Estimated by a model fitted to DFT

At the ML-r2SCAN+rVV10 level, Li2S (110) covered by YbPd (110) (remark: this method failed a lab check: work of separation) shows a work of separation W_sep of 0.9 J/m².
According to ML-r2SCAN+rVV10, P42/mnm TaO2(100) on Cmcm TaB(001) has a work of separation W_sep of 2.4 J/m².
At the ML-r2SCAN+rVV10 level, AgInS2 (110) covered by Zr5Al3C (10-10) (remark: this method failed a lab check: work of separation) shows a work of separation W_sep of 2.3 J/m².
At the ML-r2SCAN+rVV10 level, P63mc CdSe(11-20) on P-3m1 Sm2O2S(0001) shows a work of separation W_sep of 0.6 J/m².
At the ML-r2SCAN+rVV10 level, Mg2V2O7 (001) covered by TaP (001) (remark: this method failed a lab check: work of separation) shows a work of separation W_sep of 2.7 J/m².
According to ML-r2SCAN+rVV10, 4H SiC (0001)B covered by BaCO3 (001) has a work of separation W_sep of 1.4 J/m².
At the ML-r2SCAN+rVV10 level, LaSeF (10-12) covered by CdSiAs2 (110) shows a work of separation W_sep of 0.9 J/m².
According to ML-r2SCAN+rVV10, P63/mmc Os(0001) on I41/amd ThSiO4(100) (remark: this method failed a lab check: work of separation) has a work of separation W_sep of 1.4 J/m².
At the ML-r2SCAN+rVV10 level, I4/mmm Gd2BiO2(101) on P4/mbm Nb3B2(110) shows a work of separation W_sep of 2.7 J/m².
At the ML-r2SCAN+rVV10 level, BaH2 (001) covered by Pd3Te2 (110) (remark: this method failed a lab check: work of separation) shows a work of separation W_sep of 1.5 J/m².
At the ML-r2SCAN+rVV10 level, LiBr (100) covered by HgF2 (110) shows a work of separation W_sep of 0.9 J/m².
At the ML-r2SCAN+rVV10 level, MgAu (111) covered by PdSb2 (111) shows a work of separation W_sep of 2.5 J/m².
According to ML-r2SCAN+rVV10, I41/amd Sn(101) on I4/mcm CuAl2(101) has a work of separation W_sep of 1.5 J/m².
At the ML-r2SCAN+rVV10 level, CaCl2 (010) covered by Mo3Ge (110) (remark: this method failed a lab check: work of separation) shows a work of separation W_sep of 0.9 J/m².
At the ML-r2SCAN+rVV10 level, I4/mmm In(110) on Cmcm YGe3(010) shows a work of separation W_sep of 1.6 J/m².
According to ML-r2SCAN+rVV10, YAg (111) covered by Ni3N (10-11) has a work of separation W_sep of 4 J/m².
According to ML-r2SCAN+rVV10, CuCl (110) covered by Ru (10-10) (remark: this method failed a lab check: work of separation) has a work of separation W_sep of 1.9 J/m².
At the ML-r2SCAN+rVV10 level, Ca(001) on SnO(001) (litharge structure) (remark: this method failed a lab check: a work of adhesion's change between two substrates) shows a work of separation W_sep of 0.6 J/m².
According to ML-r2SCAN+rVV10, Pt2Si3 (0001) covered by Ir2Si (001) has a work of separation W_sep of 3.5 J/m².
According to ML-r2SCAN+rVV10, Ag3PS4 (010) covered by Cu2MgSiSe4 (010) has a work of separation W_sep of 0.7 J/m².
According to ML-r2SCAN+rVV10, CdCN2 (01-12) covered by PbF2 (111) has a work of separation W_sep of 0.6 J/m².
According to ML-r2SCAN+rVV10, Na3P (10-10) covered by GaPO4 (0001) has a work of separation W_sep of 2.6 J/m².
According to ML-r2SCAN+rVV10, AlInP2 (100) [zincblende (110)] covered by LaPt2 (100) (remark: this method failed a lab check: work of separation) has a work of separation W_sep of 1.9 J/m².
At the ML-r2SCAN+rVV10 level, HfSiO4 (101) covered by TiO2 (101) (I41/amd) shows a work of separation W_sep of 1.5 J/m².